Approximate values: calculated results with some random noise added.

For a bilayer with MgPSe<sub>3</sub> on top of SiH, approximate r²SCAN+rVV10 with HSE06 band edges gives the conduction band lineup (MgPSe<sub>3</sub> measured from SiH) as -1.35 eV.
Evaluating the conduction band lineup (InSe measured from SnSe) for InSe on SnSe with approximate r²SCAN+rVV10 with HSE06 band edges gives -0.8 eV.
Property: conduction band lineup (PtSeTe measured from HfSSe); system: a bilayer with PtSeTe on top of HfSSe (remark: unreliable, as it has next to no gap); approximate r²SCAN+rVV10 with HSE06 band edges value: 1.03 eV.
The approximate r²SCAN+rVV10 with HSE06 band edges conduction band lineup (PtTeS measured from PtTe<sub>2</sub>) for PtTeS on PtTe2 (remark: unreliable, as it has next to no gap) is -0.65 eV.
The conduction band lineup (LaOBr measured from GaSe) that approximate r²SCAN+rVV10 with HSE06 band edges assigns to a bilayer with LaOBr on top of GaSe is about 0.8 eV.
Property: conduction band lineup (YOBr measured from GeBi<sub>2</sub>Te<sub>4</sub>); system: YOBr on GeBi2Te4; approximate r²SCAN+rVV10 with HSE06 band edges value: 2.35 eV.
